Task: estimate the ML-HSE06 result for RbC2N7O6 (P-1).
Answer: high-frequency relative permittivity 2.40

Q: What does ML-r2SCAN+rVV10 with HSE06 band edges give for orthorhombic BaTiO3(010) covered by cubic NaBr(100)?
A: The valence band step from BaTiO3 to NaBr is 0.22 eV.

Q: What does ML-r2SCAN+rVV10 give for amorphous 35.8In2O3–32.1SiO2–21.9SnO2–10.2Ta2O5 (mol%) (remark: a learned potential made the glass)?
A: The elastic modulus is 98 GPa.

Task: estimate the ML-r2SCAN result for the RuO2/CdZnTe2(001) interface.
Answer: interfacial energy γ -0.27 J/m²

Q: What does ML-r2SCAN give for Va_O[0] in Na2IrO4 (C2/m) (oxygen-rich environment)?
A: The energy of formation is 1.47 eV.

Task: estimate the ML-r2SCAN result for NiCuY (C2/m).
Answer: predicted VBM–CBM gap 0.00 eV

Task: estimate the ML-r2SCAN+rVV10 result for Ni2Th3N5 (Immm).
Answer: bulk modulus B 208 GPa

Q: What does ML-r2SCAN+rVV10 with HSE06 band edges give for an Au(100) contact to single-layer SnSe2 (remark: this method failed a lab check)?
A: The n-type barrier height is 0.03 eV.